Learned estimates of DFT results for real and hypothetical materials (not calculations)

compound & method & remark & conduction-band edge of the second layer above that of the first layer [eV] \\
\hline
interface of InAlAs (In fraction 0.6875) with In$_{0.75}$Al$_{0.25}$As$_{0.6875}$Sb$_{0.3125}$ grown on InAs(001) & ML-HSE06+SOC & this method failed a lab check & 0.0 \\
interface of In$_{0.5}$Ga$_{0.5}$P$_{0.4375}$Sb$_{0.5625}$ with AlAsSb (Sb fraction 0.875) grown on In$_{0.125}$Al$_{0.875}$Sb(001) & ML-HSE06+SOC & this method failed a lab check & 0.8 \\
interface of In$_{0.75}$Ga$_{0.25}$As$_{0.6875}$P$_{0.3125}$ with In$_{0.875}$Al$_{0.125}$As$_{0.1875}$P$_{0.8125}$ grown on GaSb(001) & ML-HSE06+SOC & this method failed a lab check & 0.4 \\
interface of GaAs with GaP grown on GaAs(001) & ML-HSE06+SOC & this method failed a lab check & 0.0 \\
Al0.1875Ga0.8125As/InP on GaAs0.3125Sb0.6875(001) & ML-HSE06+SOC & this method failed a lab check & 0.0 \\
interface of InAs with In$_{0.125}$Al$_{0.875}$As$_{0.25}$Sb$_{0.75}$ grown on In$_{0.6875}$Ga$_{0.3125}$As(001) & ML-HSE06+SOC & this method failed a lab check & 1.2 \\
In0.875Al0.125As/Al0.0625Ga0.9375As on GaSb(001) & ML-HSE06+SOC & this method failed a lab check & 0.1 \\
In0.4375Al0.5625As/Al0.375Ga0.625As on GaSb(001) & ML-HSE06+SOC & this method failed a lab check & -0.1 \\
interface of In$_{0.25}$Al$_{0.1875}$Ga$_{0.5625}$As with GaAsSb (Sb fraction 0.8125) grown on GaSb(001) & ML-HSE06+SOC & this method failed a lab check & 0.4 \\
Al0.125Ga0.875As0.625Sb0.375/In0.1875Al0.0625Ga0.75As on InP(001) & ML-HSE06+SOC & this method failed a lab check & -0.3 \\
interface of CdMgS (Cd fraction 0.3125) with InGaP (In fraction 0.6875) grown on InAs$_{0.75}$Sb$_{0.25}$(001) & ML-HSE06+SOC & this method failed a lab check & -0.6 \\
interface of InGaAs (In fraction 0.125) with In$_{0.625}$Al$_{0.375}$As$_{0.375}$P$_{0.625}$ grown on GaAs(001) & ML-HSE06+SOC & this method failed a lab check & 0.4 \\
interface of HgMgSe (Hg fraction 0.375) with GaAsSb (Sb fraction 0.375) grown on InP(110) & ML-HSE06+SOC & this method failed a lab check & 0.2 \\
In0.5Al0.3125Ga0.1875As/In0.6875Ga0.3125P on GaAs(001) & ML-HSE06+SOC & this method failed a lab check & 0.1 \\
interface of SiGe (Ge fraction 0.9375) with SiGe (Ge fraction 0.8125) grown on Ge$_{0.875}$Sn$_{0.125}$(001) & ML-HSE06+SOC & this method failed a lab check & 0.0 \\
AlAs0.75P0.25/Hg0.0625Mg0.9375S on GaAs(001) & ML-HSE06+SOC & this method failed a lab check & 0.0 \\